Estimated by a model fitted to DFT

GaSb (F-43m), Hf migration by the vacancy mechanism, zinc-blende, on Ga's site, paired with a vacancy of Ga, charge -4
functional: ML-predicted r²SCAN
migration barrier: 2.16 eV

3C-silicon carbide (F4̄3m, No. 216), Ta hopping between interstitial positions, charge state +5
functional: estimated r²SCAN
migration barrier: 3.3 eV